Surrogate-model predictions

formula & case & method & result \\
\hline
baddeleyite (ZrO2) & interstitial N adjacent to Ni occupying one Zr site & ML-HSE06 & association energy for Ni_Zr(-2) + N_i(+1) → Ni_Zr–N_i(-1) 1.54 eV \\
m-HfO2 & substitutional Se on the O sublattice paired with a vacancy on the Hf site & surrogate HSE06 & energy lowering upon pairing, Se_O(+4) + v_Hf(0) → Se_O–v_Hf(+4) 7.69 eV \\